Approximate values from a learned model (not simulated directly)

a-Ti0.67Nb0.33O2.165 by ML-r2SCAN+rVV10 (remark: a learned potential made the glass) → density 4.17 g/cm³
half-Heusler NdPdBi(110) on top of cubic Ge(100), coincidence cell 3 by ML-r2SCAN+rVV10 (remark: this method failed a lab check) → work of separation 1.61 J/m²
Sr11Al3Cu2Bi7 (space group P3) by ML-r2SCAN+rVV10 → formation energy -0.78 eV/atom
triclinic BeCs2Sb4Te8 (space group P-1) by ML-HSE06 → estimated band gap 1.33 eV
tetragonal zinc tantalate (ZnTa2O6) (space group P4_2/mnm), (210) surface plane by ML-r2SCAN → surface energy 1.19 J/m2
tetragonal XeIF7(110)/scheelite-type SrZnF4(112) interface by ML-r2SCAN+rVV10 with HSE06 band edges → valence offset (film less substrate) -0.14 eV
a-Hf0.54Sn0.38Ga0.08O1.96 by ML-r2SCAN with HSE06's shift (remark: a learned potential made the glass; this method failed a lab check) → estimated Tauc gap 3.87 eV
CaCo2GeO6 (space group C2/c) by ML-r2SCAN → hole mass 5.2 m_e
a-W0.45La0.38Ti0.17O2.26 by ML-r2SCAN+rVV10 (remark: a learned potential made the glass) → Young's modulus 57 GPa
Ti0.9La0.1O1.95 deposited on Ge by ML-r2SCAN with hybrid band edges (remark: a learned potential made the glass; this method failed a lab check) → electron barrier 1.24 eV
monoclinic Ba15Ir9Pd10V6 (space group P2/m) by ML-r2SCAN → shear modulus 17.3 GPa
monoclinic O16Se8Tb15Y (space group Cm) by ML-r2SCANh (remark: 4f levels left out) → estimated band gap 3.35 eV
tetragonal PtS(110) on top of orthorhombic NiFe2O4(011) [spinel (111)] by ML-r2SCAN+rVV10 (remark: this method failed a lab check) → work of separation 1.47 J/m²
(Ta,Tm)Ox-inserted amorphous SiO2/HfO2 (inserted cations: 50% Ta, 50% Tm) by ML-r2SCAN (remark: a learned potential made the glass; this method failed a lab check; the HfO2 is largely crystalline) → threshold shift -0.083 V
NdFe4Co3Pd12 (space group P4/m) by ML-r2SCAN (remark: without LO-TO splitting) → highest zone-center phonon frequency 255 cm-1
cubic LiNiScSn (space group F-43m) by ML-r2SCAN → hole mass 0.40 m_e
tetragonal SSnTe6Tl8 (space group I4/m) by ML-r2SCAN+rVV10 → shear modulus 17.0 GPa
monoclinic tribarium silicate (Ba3SiO5) (space group P2_1), V_Si, in the growth that favours it most by ML-r2SCAN with HSE06 band edges (remark: further charges may be stable) → formation energy with Fermi level in mid gap 1.06 eV
cubic MoNbTaW (100) (space group F-43m) by ML-RPBE → adsorption energy of O by RPBE -2.05 eV
hexagonal SSn3Zr5 (space group P6_3/mcm) by ML-r2SCAN → phonon-limited resistivity at 300 K 62 μΩ cm
a-Al2O3-Y2O3-Sc2O3-SiO2 (molar ratio 39.6:35.8:13.2:11.3) by ML-r2SCAN (remark: a learned potential made the glass) → formation energy -3.44 eV/atom
monoclinic AlAs3Ga2 (space group C2) by ML-HSEsol (remark: without LO-TO splitting) → highest zone-center phonon frequency 368 cm-1
amorphous Y57Si43 oxide by ML-r2SCAN (remark: a learned potential made the glass) → formation energy -3.44 eV/atom
Zr4O5N2 (space group Cm) by ML-HSE06 → estimated band gap 4.06 eV